Estimated by a model fitted to DFT

ML-predicted HSE06 run on zinc-blende ZnS, complex of the Be interstitial and the Ga-on-S substitution at nearest-neighbour separation finished: stabilization energy of the pair in Ga_S(0) + Be_i(+2) → Ga_S–Be_i(+2) = 0.65 eV
ML-predicted HSE06 run on alpha-Al2O3 in R-3c, complex of Li replacing an Al atom and substitutional Zn on the Al sublattice finished: pair binding energy (Li_Al(-1) + Zn_Al(-1) → Li_Al–Zn_Al(-2)) = -0.07 eV
ML-HSE06 run on wurtzite GaN in P63mc, complex of Cl replacing a N atom and F substituting for N finished: association energy for Cl_N(+2) + F_N(+2) → Cl_N–F_N(+4) = -1.49 eV
ML-estimated HSE06 run on wurtzite AlN in P63mc, As_N-Na_i complex finished: E_B (neutral) = 0.22 eV